Estimates for ideal, clean interfaces

* Cr(110) deposited on rock salt-structured KBr(110): estimated r2SCAN+rVV10 (remark: this method failed a lab check: a work of adhesion's change between two substrates) interface separation energy 0.51 J m⁻²
* Sr(111) deposited on La-ended X1 oxyorthosilicate-structured La2SiO5(010): estimated r2SCAN+rVV10 (remark: this method failed a lab check: a work of adhesion's change between two substrates) interface separation energy 0.76 J m⁻²
* TiAl(101) deposited on fluorite-structured CdF2(110): estimated r2SCAN+rVV10 (remark: this method failed a lab check: a work of adhesion's change between two substrates) interface separation energy 2.13 J m⁻²
* Immm V3B4(110) on P42/mnm CrO2(110): estimated r2SCAN+rVV10 work of separation per unit area 3.26 J m⁻²
* hexagonal Hf(0001) on top of cubic BP(110): estimated r2SCAN+rVV10 (remark: this method failed a lab check: work of separation) work of separation per unit area 3.63 J m⁻²
* cubic InTe(111) on top of tetragonal CoSn2(100): estimated r2SCAN+rVV10 work of separation per unit area 0.97 J m⁻²
* cubic RuSe2(100) on top of tetragonal Ba2CaWO6(110): estimated r2SCAN+rVV10 work of separation per unit area 0.72 J m⁻²
* tetragonal Ba3SiO5(112) on top of cubic Ar(110): estimated r2SCAN+rVV10 work of separation per unit area 0.16 J m⁻²
* cubic BaNbO3(100) on top of rhombohedral LiRhO2(10-14): estimated r2SCAN+rVV10 (remark: this method failed a lab check: work of separation) work of separation per unit area 2.71 J m⁻²
* cubic FeRh(110) on top of monoclinic Cu2SiS3(010): estimated r2SCAN+rVV10 (remark: this method failed a lab check: work of separation) work of separation per unit area 2.07 J m⁻²
* Pb(001) deposited on fluorite-structured CaF2(110): estimated r2SCAN+rVV10 (remark: this method failed a lab check: a work of adhesion's change between two substrates) interface separation energy 0.3 J m⁻²
* P-31c Ti3O(0001) on P63/mmc Ti2AlN(0001): estimated r2SCAN+rVV10 work of separation per unit area 4.75 J m⁻²
* P4/mbm YB4(100) on P21/m Pt6Si5(001): estimated r2SCAN+rVV10 work of separation per unit area 2.99 J m⁻²
* Fm-3m Th(111) on Cmcm ZrSi2(001): estimated r2SCAN+rVV10 work of separation per unit area 2.71 J m⁻²
* Pm-3m BaNbO3(100) on F-43m BeTe(110): estimated r2SCAN+rVV10 (remark: this method failed a lab check: work of separation) work of separation per unit area 0.77 J m⁻²
* P6/mmm HfB2(0001) on Immm Rb2PtS2(011): estimated r2SCAN+rVV10 (remark: this method failed a lab check: work of separation) work of separation per unit area 1.52 J m⁻²
* P63/mmc Mg(0001) on Pm-3n Nb3Pt(111): estimated r2SCAN+rVV10 work of separation per unit area 2.54 J m⁻²
* Fm-3m InTe(100) on I-42d CuInTe2(001): estimated r2SCAN+rVV10 (remark: this method failed a lab check: work of separation) work of separation per unit area 0.65 J m⁻²
* hexagonal Ti3Al(10-10) on top of cubic CaS(100): estimated r2SCAN+rVV10 (remark: this method failed a lab check: work of separation) work of separation per unit area 1.21 J m⁻²
* cubic HoTl(110) on top of cubic LaSn3(110): estimated r2SCAN+rVV10 work of separation per unit area 1.8 J m⁻²
* Ce(111) on AlF3(11−20) (rhombohedral trifluoride structure): estimated r2SCAN+rVV10 (remark: this method failed a lab check: a work of adhesion's change between two substrates) interface separation energy 0.93 J m⁻²
* I4/mmm MoSi2(101) on Fm-3m VN(100): estimated r2SCAN+rVV10 work of separation per unit area 1.79 J m⁻²
* P63/mmc Be(0001) on R-3m Sr2NI(0001): estimated r2SCAN+rVV10 (remark: this method failed a lab check: work of separation) work of separation per unit area 0.17 J m⁻²
* R-3m Bi4Se3(0001) on Pm-3m YAg(110): estimated r2SCAN+rVV10 work of separation per unit area 2.21 J m⁻²
* P63mc GaN(0001)A on P63mc ZnO(0001)A: estimated r2SCAN+rVV10 work of separation per unit area 2.43 J m⁻²
* cubic CoAl(100) on top of trigonal Sc2C(0001): estimated r2SCAN+rVV10 work of separation per unit area 4.37 J m⁻²
* cubic CsCl(110) on top of cubic Rb2O(111): estimated r2SCAN+rVV10 work of separation per unit area 0.25 J m⁻²
* orthorhombic GeS(001) on top of cubic La2Sn2O7(100): estimated r2SCAN+rVV10 work of separation per unit area 1.71 J m⁻²
* cubic Na(110) on top of rhombohedral LaCuO2(01-12): estimated r2SCAN+rVV10 (remark: this method failed a lab check: work of separation) work of separation per unit area 0.54 J m⁻²
* cubic ScAl3(111) on top of trigonal Sb2Te(0001): estimated r2SCAN+rVV10 work of separation per unit area 0.87 J m⁻²
* cubic ScAl3(111) on top of cubic YNi2(111): estimated r2SCAN+rVV10 work of separation per unit area 2.87 J m⁻²
* Pnnm NiSb2(010) on Fm-3m LiBr(100): estimated r2SCAN+rVV10 (remark: this method failed a lab check: work of separation) work of separation per unit area 0.22 J m⁻²